Calculated results with some random noise added

- monoclinic HfO2, Ba_Hf-Lu_Hf complex: approximate HSE06 (remark: the host may rearrange around Ba_Hf–Lu_Hf(0); the host may rearrange around Ba_Hf–Lu_Hf(-1)) 0/-1 level, VBM-referenced 0.47 eV